Estimated by a model fitted to DFT

We ran ML-r²SCAN+rVV10 on potassium zinc fluoride (110) with a TaIr3 (100) overlayer (remark: this method failed a lab check: work of separation) and found that its work of separation W_sep is 1.86 J m-2. When Cmcm ScGe(010) on Fm-3m PbS(111) is calculated with ML-r²SCAN+rVV10 (remark: this method failed a lab check: work of separation), the work of separation W_sep is 1.19 J m-2.